Machine-learning estimates, not calculations

Formula, Functional, Remark, Result
Fd-3m TiW(110) [bcc (110)] on Cmcm TlI(001), ML-r²SCAN+rVV10, this method failed a lab check: work of separation, ideal work of separation (W_sep) 1.41 J m⁻²
orthorhombic Pd3S(110)/perovskite GdScO3(001) junction, ML-r²SCAN+rVV10, this method failed a lab check: work of separation, ideal work of separation (W_sep) 1.67 J m⁻²
Fm-3m Co2MnSi(211) on P63mc ZnO(10-10), ML-r²SCAN+rVV10, this method failed a lab check: work of separation, ideal work of separation (W_sep) 1.72 J m⁻²
P-3m1 SrMg2Bi2(10-11) on P42/mnm MgF2(100), ML-r²SCAN+rVV10, -, ideal work of separation (W_sep) 0.49 J m⁻²
Al(111)/HfN(001) interface, ML-r²SCAN+rVV10, "this method has passed no lab check, and failed one on pairs that react", separation work 2.06 J m⁻²
C15 PrMg2(111)/cubic DyH2(111) junction, ML-r²SCAN+rVV10, -, ideal work of separation (W_sep) 1.35 J m⁻²
hexagonal Ti(0001)/orthorhombic CaTi2O4(001) junction, ML-r²SCAN+rVV10, -, ideal work of separation (W_sep) 3.14 J m⁻²
Ir(111)/YF3(010) interface, ML-r²SCAN+rVV10, this method failed a lab check: a work of adhesion's change between two substrates, separation work 0.43 J m⁻²
tetragonal Hf5Te4(110)/B2 ErMg(100) junction, ML-r²SCAN+rVV10, -, ideal work of separation (W_sep) 1.72 J m⁻²
Re(0001) on WSi2(110) (molybdenum disilicide structure), ML-r²SCAN+rVV10, "this method has passed no lab check, and failed one on pairs that react", separation work 4.78 J m⁻²
tetragonal CdZnTe2(112) [zincblende (110)]/tetragonal HgI2(001) junction, ML-r²SCAN+rVV10, -, ideal work of separation (W_sep) 0.15 J m⁻²
cubic CoO(100)/cubic GeTe(100) junction, ML-r²SCAN+rVV10, -, ideal work of separation (W_sep) 0.74 J m⁻²